Machine-learning estimates for possibly hypothetical materials

Calculations on the (010) facet of Rb₁₁Lu₇Sb₂S₁₉ (Cc) with ML-RPBE yield an adsorption energy of atomic carbon at the GGA-RPBE level of 4.5 eV.
With ML-RPBE, we obtain for the (100) facet of Ti₃Co₂Zn (P4/mmm) an E_ads of CO (RPBE) of -2.6 eV.